Neural-network predictions for possibly hypothetical materials (not calculations):

- C<sub>3</sub>LiN<sub>15</sub>Na<sub>8</sub> (space group P4/mmm, No. 123): ML-HSE06 estimated band gap E<sub>g</sub> 4.06 eV
- Zr6AuGa (space group P21/m): ML-HSE06 estimated band gap E<sub>g</sub> 0.00 eV
- Co<sub>4</sub>KNb<sub>3</sub>O<sub>12</sub> (space group Pnnm, No. 58): ML-HSE06 estimated band gap E<sub>g</sub> 3.37 eV
- N<sub>6</sub>Ti<sub>3</sub>W (space group Ia-3, No. 206): ML-G0W0 with spin-orbit coupling estimated band gap E<sub>g</sub> 0.92 eV
- Bi<sub>13</sub>Se<sub>3</sub> (space group Cmcm, No. 63): ML-HSE06 estimated band gap E<sub>g</sub> 0.00 eV
- O<sub>2</sub>TaY (space group Cmmm, No. 65): ML-G0W0 with spin-orbit coupling estimated band gap E<sub>g</sub> 0.63 eV
- Fe<sub>6</sub>S<sub>7</sub> (space group P-1, No. 2): ML-HSE06 estimated band gap E<sub>g</sub> 0.75 eV
- Sc5HfAl2 (space group Pbam): ML-HSE06 estimated band gap E<sub>g</sub> 0.00 eV
- Nb<sub>8</sub>NiSe<sub>20</sub> (space group C2/m, No. 12): ML-HSE06 estimated band gap E<sub>g</sub> 0.00 eV
- Y4SiPTe2 (space group P2/m, No. 10): ML-HSE06 estimated band gap E<sub>g</sub> 0.00 eV
- C15H18F2O4 (space group P21): ML-HSE06 estimated band gap E<sub>g</sub> 5.12 eV
- Ca<sub>2</sub>CuF<sub>8</sub>Sr (space group P-1, No. 2): ML-HSE06 estimated band gap E<sub>g</sub> 5.36 eV
- As<sub>7</sub>AuIn<sub>24</sub>Se<sub>48</sub> (space group P1, No. 1): ML-HSE06 estimated band gap E<sub>g</sub> 0.94 eV
- InLiS<sub>3</sub>Ti (space group P2<sub>1</sub>/m, No. 11): ML-HSE06 estimated band gap E<sub>g</sub> 0.78 eV
- C<sub>13</sub>H<sub>7</sub>Cl<sub>2</sub>Sn<sub>2</sub>O<sub>2</sub> (space group P-1, No. 2): ML-HSE06 estimated band gap E<sub>g</sub> 2.45 eV
- Ba<sub>14</sub>CrCuI<sub>14</sub>O<sub>18</sub>Sr<sub>7</sub> (space group I4/mmm, No. 139): ML-HSE06 estimated band gap E<sub>g</sub> 2.23 eV